# Predictions of a model fitted to DFT for known or invented materials (not simulated directly)

[ML-BEEF-vdW, on RPBE's structures] Zr3Si4 (Immm, no. 71), (001) face: adsorption energy of OH by BEEF-vdW = -1.21 eV
[ML-DFT (r2SCAN)] Ru3FeTb2 (R-3m, no. 166), (10-11) face: adsorption energy of F by r2SCAN = -2.52 eV
[an ML model of the study of adsorption in HSE06 (starting from r2SCAN's structures)] BeMg12S13 (R3, no. 146), (11-23) face: adsorption energy of O by HSE06 = 1.17 eV
[an ML model of the study of adsorption in HSE06 (starting from r2SCAN's structures)] La2GeSe (P4/mmm, no. 123), (113) face: adsorption energy of H by HSE06 = -0.26 eV
[an ML model of the study of adsorption in HSE06+D4 (starting from r2SCAN+D4's structures)] CaZr3N (Cmcm, no. 63), (130) face: adsorption energy of CO by HSE06+D4 = -3.46 eV
[ML-DFT (r2SCAN)] Cr2TaSi6 (C222, no. 21), (011) face: adsorption energy of COOH by r2SCAN = -1.55 eV
[ML-RPBE] ordered Sc2Te2.5Se0.5 (C2/m, no. 12), (201) face: adsorption energy of H by RPBE = 0.50 eV
[ML-RPBE] Mn3Pd2 (Immm), (010) surface: adsorption energy of H by RPBE = -0.24 eV
[an ML model of the study of adsorption in HSE06+D4 (starting from r2SCAN+rVV10's structures)] NbBa3As4 (Pnma, no. 62), (010) face: adsorption energy of HCOO by HSE06+D4 = -2.57 eV
[ML-RPBE] GdCoGa2 (Cmcm), (001) surface: adsorption energy of O by RPBE = -1.53 eV
[ML-RPBE] WPd12Ga3 (P4/mmm), (110) surface: adsorption energy of COOH by RPBE = -0.60 eV
[ML-RPBE] Mo6Nb5Ta (Immm, no. 71), (010) face: adsorption energy of CO by RPBE = -1.87 eV
[an ML model of the study of adsorption in HSE06+D4 (starting from r2SCAN's structures)] Na12MnH16Rh (Cm, no. 8), (110) face: adsorption energy of O by HSE06+D4 = 0.24 eV
[an ML model of the study of adsorption in HSE06+D4 (starting from r2SCAN's structures)] VSb2P3O15 (P4/n, no. 85), (001) face: adsorption energy of CO by HSE06+D4 = -0.74 eV
[ML-DFT (r2SCAN)] Rh2Bi3 (R-3c), (0001) surface: adsorption energy of CO by r2SCAN = -1.36 eV
[an ML model of the study of adsorption in HSE06 (starting from r2SCAN+rVV10's structures)] Ga4GeSb2Se (I-42m), (102) surface: adsorption energy of CO by HSE06 = -0.26 eV